Values estimated by a neural network for known or invented materials.

Task: estimate the ML-r²SCAN result for the neutral v_O defect in Sr2Sb2O2Te3 [C2/m] (O-rich conditions).
Answer: formation energy before geometry optimization 4.23 eV

Q: What does ML-r²SCAN give for the neutral v_O defect in HfGa2O5 [Pnnm] (O-rich conditions)?
A: The formation energy before geometry optimization is 5.5 eV.

Task: estimate the ML-r2SCAN+rVV10 result for the neutral v_S defect in BeCd3S4 [I-42m] (S-rich conditions).
Answer: formation energy before geometry optimization 3.95 eV

Task: estimate the ML-r²SCAN result for a neutral Rh vacancy in CoRh7Si8 [P-1] (Rh-rich).
Answer: formation energy before geometry optimization 3.12 eV

Q: What does ML-r²SCAN give for the neutral v_Cu defect in Cu2Sn [P6_3/mmc] (Cu-rich conditions)?
A: The formation energy before geometry optimization is 0.434 eV.

Q: What does ML-r²SCAN give for a neutral Y vacancy in K4YNb8AlO25 [P21/m] (Y-rich)?
A: The formation energy before geometry optimization is 16.3 eV.

Task: estimate the ML-r²SCAN result for the neutral v_P defect in Al5C3P [P6_3mc] (P-rich conditions).
Answer: formation energy before geometry optimization 4.53 eV

Q: What does ML-r²SCAN give for the neutral v_Ti defect in Ti4CaNi3O12 [I4mm] (Ti-rich conditions)?
A: The formation energy before geometry optimization is 16.2 eV.